ML estimates:

We ran ML-DFT-r2SCAN on Ga on N-terminated diamond(110) and found that its interface energy is 4.83 J/m².
We ran ML-r²SCAN with HSE06's shift on amorphous Si66Hf34 oxide (remark: a learned potential made the glass; this method failed a lab check) and found that its estimated Tauc gap is 6.21 eV.